Learned estimates of DFT results for real and hypothetical materials (not simulated directly):

In3RuSbSiY3 (space group C2/m) by ML-r2SCAN → visible transmittance T_vis at a film thickness of 10 nm 22.3 %